Learned estimates of DFT results (not simulated directly):

Compound; Space group; Method; Remark; Result
Mg2MnAs2; Ibam; ML-r2SCAN+rVV10; without LO-TO splitting; top zone-centre optical mode 293 cm⁻¹
2L-WAg2Se4; -; ML-r2SCAN+rVV10; this method failed a lab check; reversible work of separation per unit interface area 0.280 J m⁻²